Estimated by a model fitted to DFT

We ran ML-HSE06 on the nearest-neighbour pair of interstitial Co and an interstitial Cu atom in monoclinic HfO2 (P21/c) (remark: shallow levels aren't counted) and found that its +5/+4 level, VBM-referenced is 0.94 eV. When Bi on C moving with a neighbouring V_C in charge state +1 in SiC (P63mc) (4H) is calculated with estimated r2SCAN, the migration barrier is 5.67 eV.